Surrogate-model predictions

Within ML-predicted HSE, the vacancy–Cl complex (V_O–Cl_O) in bixbyite In2O3 is found to have a binding energy (positive if they attract) (Cl_O(+1) + v_O(+2) → Cl_O–v_O(+3)) of -0.49 eV.
Within estimated HSE, O on N's site next to interstitial vanadium (V, which isn't a vacancy) in h-BN [P63/mmc] (remark: shallow levels aren't counted) is found to have a transition level above valence band (+3/+2) of 1.12 eV.
Within estimated r²SCAN, vacancy-mediated B diffusion on the Nb sublattice in bcc Nb [#229] is found to have a migration barrier of 1.11 eV.
The Na–H complex (Na_i–H_i) in zinc blende GaP was studied in estimated HSE (remark: shallow levels aren't counted), where its transition level above valence band (+2/0) equals 0.74 eV.